Surrogate-model predictions for real and hypothetical materials (not simulated directly).

Crystal; Functional; Remark; Electron barrier [eV]
CaSn3/4H-SiC(000-1); ML-r2SCAN with HSE06 band edges; this method failed a lab check; 2.55